InAl2TiO6 (Pbcn) was studied in ML-r2SCAN+U, where its G-modulus equals 71 GPa.
Within ML-r2SCAN, Pt8Rh (I4/mmm) is found to have a G-modulus of 77 GPa.
Within ML-r2SCAN, Sr4Ga12Sn (Im-3m) is found to have a G-modulus of 27 GPa.
Sc4NiAu3Sn4 (P-43m) was studied in ML-r2SCAN, where its G-modulus equals 48 GPa.
PbGeS2 (R3m) was studied in ML-r2SCAN, where its G-modulus equals 17 GPa.
Within ML-PBEsol, sodium niobium oxide (R3m) is found to have a G-modulus of 49 GPa.
Within ML-r2SCAN, MgAs2O6 (P63/mcm) is found to have a G-modulus of 81 GPa.
Within ML-r2SCAN, MgZnGa4 (P-1) is found to have a G-modulus of 20 GPa.
Ti5Ni4Ir (P4/mmm) was studied in ML-r2SCAN, where its G-modulus equals 53 GPa.
Y2MgInN (P4/mmm) was studied in ML-r2SCAN, where its G-modulus equals 71 GPa.
Within ML-r2SCAN, BaSnF4 (Amm2) is found to have a G-modulus of 18 GPa.
Na2TlNbSe4 (P1) was studied in ML-r2SCAN+rVV10, where its G-modulus equals 7 GPa.
Within ML-r2SCAN, K5Ca3Pd (P-62m) is found to have a G-modulus of 4.1 GPa.
Within ML-r2SCAN, CrAg3ZnAl (Imma) is found to have a G-modulus of 36 GPa.
Within ML-r2SCAN, CaReO3 (Pm-3m) is found to have a G-modulus of 89 GPa.
Hf3CoGe3 (C2/m) was studied in ML-r2SCAN, where its G-modulus equals 85 GPa.
Within ML-r2SCAN, Pa14Ti2SnPb7O48 (P3m1) is found to have a G-modulus of 57 GPa.
NaAg3Ge2O6 (P63/mcm) was studied in ML-r2SCAN, where its G-modulus equals 45 GPa.
C14H26Cu2Zr4O10 (P-1) was studied in ML-r2SCAN+rVV10, where its G-modulus equals 10 GPa.
In2CaS4 (Pnna) was studied in ML-r2SCAN+rVV10, where its G-modulus equals 24 GPa.
Within ML-r2SCAN+rVV10, Sc5Ir2O12 (C2/m) is found to have a G-modulus of 77 GPa.
La2Au3Al5 (Ibam) was studied in ML-r2SCAN, where its G-modulus equals 49 GPa.
GaNbSbO5 (Immm) was studied in ML-r2SCAN+rVV10, where its G-modulus equals 59 GPa.
Within ML-r2SCAN+rVV10, TiPd7Te8 (C2/m) is found to have a G-modulus of 20 GPa.